Read every value below as a machine-learned estimate of what the stated method would give, not as a calculation or measurement. Some random noise has been added.

If ML-HSE06 is used for Br on Si's site next to interstitial Zn in zinc-blende SiGe (F-43m, an ordered alloy), the resulting binding energy of the complex (neutral pair from neutral constituents, positive means attraction) is about 2.4 eV.
Here the neutral-interstitial binding energy for a vacant site bordered by four P in substitutional positions in diamond cubic silicon with the vanadium interstitial attached is given by ML-HSE06 as 2.70 eV.
Using ML-HSE06, we find that the Eb (energy cost of separating the pair) for neutral pair from neutral constituents for As on Ge's site next to Cl on Ge's site in diamond-cubic Ge (Fd-3m) is 1.4 eV.
The ML-HSE06 number for the binding energy of the complex (positive = bound) for neutral defects of the Mo–Ta complex (Mo_Si–Ta_Si) in Si is about 3.1 eV.
